A machine-learned model estimated all of the following values to approximate the stated functional; they are not calculations or measurements. Some random noise has been added.

With the surrogate HSE06 functional, the association energy (energy released on pairing, with all species neutral) for silicon with a single Sb atom replacing Si sitting right next to an extra Cu atom between lattice sites works out to 0.0 eV.
When the interface between Ag(111) and delafossite-type PdCoO2(01-12) containing S impurities at 9.3e14 cm⁻² (remark: this method has passed no lab check, and failed one on pairs that react) is treated with surrogate r2SCAN+rVV10, the film-substrate work of separation (including relaxation, with the impurity remaining on the surface where it is more stable) is 1.3 J/m².
For a system consisting of La(111)/TaB(111) (CrB structure) with N at 1.71 monolayer coverage between film and substrate (remark: not checked against measurements), the surrogate r2SCAN separation energy per unit area (after relaxation, impurity kept on the side that minimizes the energy) is 2.28 J/m².
The association energy (energy released on pairing, with all species neutral) obtained with surrogate HSE06 for an interstitial Al atom next to interstitial F in α-Al2O3 is about 6.8 eV.
Surrogate HSE06 | the N_O substitutional defect paired with P at a site normally held by O at nearest-neighbour distance in monoclinic ZrO2 | binding energy (neutral pair relative to its separate neutral parts, positive if bound) | 1.3 eV
At the surrogate r2SCAN level, the interfacial work of separation for Ag(111) in contact with IrO2(110) (rutile structure) across an interface containing a sheet density of 1.2e15 O atoms per cm² (remark: not checked against measurements) is about 1.5 J/m².
Q: What is the surrogate HSE06 neutral binding energy (referenced to the two isolated neutral defects, positive if pairing is favoured) for Bi substituting for Ge as a nearest neighbour of the Mg_Ge substitutional defect in SiGe, ordered as zinc blende (the real alloy is random)? A: 1.5 eV.
For the C_O substitutional defect adjacent to a vacant Ce site in fluorite CeO2, the surrogate HSE06 pair stabilization energy (energy saved by combining two neutral defects into a neutral complex) is about 3.6 eV.
The relaxed interfacial work of separation obtained with surrogate r2SCAN for IrO2(100) (rutile structure) coated with Ag(111), with N at 11.3 atoms per nm² at the boundary (remark: not checked against measurements) is 0.12 J/m2.
We consider Rh on Ge(001) with a substitutional Bi atom at the interface (remark: an idealized interface), for which the surrogate r2SCAN best-site segregation energy (interface minus semiconductor interior) is about -1.3 eV.
With surrogate HSE06, the defect-defect binding energy for the nearest-neighbour configuration of the Ru-on-Ge substitution and an interstitial Mn atom in SiGe (F-43m) (remark: all defects neutral) is 1.4 eV.
When substitutional Sn at the buried interface of Sr5Ge3-covered Si(110) (remark: an idealized interface) is treated with surrogate r2SCAN, the dopant segregation energy (best interface site relative to the semiconductor interior, negative if the interface is preferred) is about -1.34 eV.
Within the surrogate HSE06 approximation, the pairing energy (isolated neutral defects minus neutral pair, positive if bound) for the nearest-neighbour configuration of interstitial Nb and Se substituting for Ge in Ge (Fd-3m) takes the value 1.6 eV.
For a vacancy left by a missing C atom adjacent to an extra Cr atom between lattice sites in 4H-SiC, we find the surrogate HSE06 pair binding energy (neutral charge states, negative if unbound) to be 3.8 eV.
The surrogate HSE06 prediction for the pair stabilization energy (energy saved by combining two neutral defects into a neutral complex) of one Ca atom in place of a host Si atom adjacent to the Ag-on-Si substitution in SiGe, ordered as zinc blende (the real alloy is random) is 0.7 eV.
